Estimates for ideal, clean interfaces

TmAu(110) (Pm-3m)/NiAl(110) (Pm-3m) junction; surrogate r2SCAN+rVV10; W_sep: 2.74 J/m2
F-43m ZnSe(110) on P21/m TiS3(10-1); surrogate r2SCAN+rVV10; W_sep: 0.27 J/m2